Estimates, from a fitted model

# ML-estimated characteristic Debye temperature [kelvin]; ML-estimated Young's modulus [GPa]
CeTiO3: 470 181
AsMgMn2O6: 510 146
La1.2Sr2.7Ir0.99Te0.01O7.35: 360 126
Mn12Ga17: 340 123
Si1.83Mo5P1.17 (I4/mcm): 430 296
NbCdGa: 350 182
Nd2Cd3S2F8: 300 85
DySbPt: 250 139
Au0.1Pd0.9Te2: 210 72
Ge4TiCo2: 410 191
Ho3Rh4Sn13: 250 111
CeTl2Nb2O7 (P21/c): 290 97
CsK3P4H6O15: 310 35.4
ZnSi6Sb15: 240 66
TiFeGe: 460 201
Mn0.3Co0.7Ge (P213): 390 179